# Learned estimates of DFT results for known or invented materials (not first-principles results)

crystal & symmetry & system & method & remark & (0/+) donor level above the valence band [eV] \\
\hline
orthorhombic CaCo₂O₄ & Pnma & Br-on-O substitution (Br_O) & ML-r²SCAN with HSE06 band edges & further charges may be stable & 2.50 \\
spinel Y₂MgSe₄ & - & Fe-on-Se substitution (Fe_Se) & ML-r²SCAN+rVV10 with HSE06 band edges & further charges may be stable & 1.45 \\
cubic La₃Au₃Bi₄ & I4̄3d & P-on-Bi substitution (P_Bi) & ML-hybrid DFT (HSE06) & further charges may be stable & 0.11 \\
cubic Mg₃As₂ & Ia3̄ & As-site vacancy (V_As) & ML-r²SCAN with HSE06 band edges & further charges may be stable & 1.85 \\
LiInMo3S8 & P3m1 & S vacancy & ML-r²SCAN with HSE06 band edges & further charges may be stable & 0.53 \\
tetragonal AlPaS₄ & I4₁/amd & antisite Pa on the Al sublattice (Pa_Al) & ML-r²SCAN with HSE06 band edges & further charges may be stable & 1.54 \\
Ca7HgO8 & Fm-3m & interstitial Ca & ML-r²SCAN with HSE06 band edges & further charges may be stable & 2.89 \\
MgSn(BO3)2 & R-3 & B vacancy & ML-hybrid DFT (HSE06) & further charges may be stable & 2.70 \\
triclinic Na₂Zn₆In₂Te₆O₃ & P1̄ & Fe-on-Zn substitution (Fe_Zn) & ML-hybrid DFT (HSE06) & further charges may be stable & 0.18 \\
orthorhombic SrGe₂IrS₃ & P2₁2₁2₁ & antisite Ge on the Ir sublattice (Ge_Ir) & ML-DD-RSH-CAM & further charges may be stable & 0.66 \\
SrCa2Se3 & P-3m1 & La on Ca's site & ML-r²SCAN+rVV10 with HSE06 band edges & further charges may be stable & 2.91 \\
hexagonal YF₃ & P6₃/m & interstitial H (Hᵢ) & ML-r²SCAN with HSE06 band edges & further charges may be stable & 6.74 \\
triclinic MnIn₂SeS₃ & P1 & antisite Se on the In sublattice (Se_In) & ML-r²SCAN+rVV10 with HSE06 band edges & further charges may be stable & 0.92 \\
LiAsSe2 & Cc & Zn on Li's site & ML-r²SCAN with HSE06 band edges & further charges may be stable & 1.23 \\
monoclinic CdSbP & C2 & O-on-P substitution (O_P) & ML-hybrid DFT (HSE06) & further charges may be stable & 0.70 \\
orthorhombic Sr₂Bi₂O₅ & Ima2 & F-on-O substitution (F_O) & ML-hybrid DFT (HSE06) & further charges may be stable & 2.18 \\
triclinic CaGeO₃ & P1̄ & Bi-on-Ge substitution (Bi_Ge) & ML-r²SCAN with HSE06 band edges & further charges may be stable & 2.86 \\
CdZn2Be2S5 & P21 & interstitial H & ML-r²SCAN+rVV10 with HSE06 band edges & further charges may be stable & 2.10 \\
trigonal Li₂PbS₂ & P3̄m1 & antisite Li on the S sublattice (Li_S) & ML-hybrid DFT (HSE06) & further charges may be stable & 2.01 \\
monoclinic CaSiO₃ & P2₁/c & native O interstitial (Oᵢ) & ML-r²SCAN with HSE06 band edges & further charges may be stable & 1.21 \\
Y2Mo3O12 & Pba2 & Zr on Mo's site & ML-r²SCAN with HSE06 band edges & further charges may be stable & 1.86 \\
trigonal CsSrAsO₃ & P3 & O-site vacancy (V_O) & ML-hybrid DFT (HSE06) & further charges may be stable & 2.02 \\
trigonal CaMgZn₄SeO₉ & P3₁21 & antisite Ca on the Se sublattice (Ca_Se) & ML-r²SCAN with HSE06 band edges & further charges may be stable & 0.76 \\
hexagonal InAlO₃ & P6₃/mmc & Rh-on-Al substitution (Rh_Al) & ML-DD-RSH-CAM & further charges may be stable & 1.98 \\
BaBiSbO6 & P-31c & Sb vacancy & ML-hybrid DFT (HSE06) & further charges may be stable & 2.28 \\
monoclinic MgMoO₄ & C2/m & Cl-on-O substitution (Cl_O) & ML-r²SCAN with HSE06 band edges & further charges may be stable & 3.32 \\
orthorhombic Ba₃Hf₂Mg₃Zr₂Mo₃O₂₃ & P2₁2₁2₁ & native Ba interstitial (Baᵢ) & ML-r²SCAN with HSE06 band edges & further charges may be stable & 3.92 \\
tetragonal GeS₂ & I4₁/acd & N-on-S substitution (N_S) & ML-DD-RSH-CAM & further charges may be stable & 1.04 \\
LaZnPO & P4/nmm & Cl on O's site & ML-hybrid DFT (HSE06) & further charges may be stable & 1.48 \\
monoclinic Al₄SiO₈ & C2/m & As-on-Si substitution (As_Si) & ML-r²SCAN with HSE06 band edges & further charges may be stable & 3.96 \\
InAs & F-43m & In on As's site & ML-r²SCAN with HSE06 band edges & further charges may be stable & 0.28 \\
hexagonal YInO₃ & P6₃cm & Cl-on-O substitution (Cl_O) & ML-r²SCAN with HSE06 band edges & further charges may be stable & 3.50 \\